formula; theory; remark; work of separation [J/m²]
Y₂BiO₂ (101) on top of SrCaSn (100); ML-r2SCAN+rVV10; this method failed a lab check; 1.20
TiTc (100) on top of PbTe (110); ML-r2SCAN+rVV10; this method failed a lab check; 2.60
cubic HfO₂ (111) on top of ZnCN₂ (110); ML-r2SCAN+rVV10; this method failed a lab check; 1.01
P21/c LaTaO4(001) on F-43m CdS(100); ML-r2SCAN+rVV10; this method failed a lab check; 0.89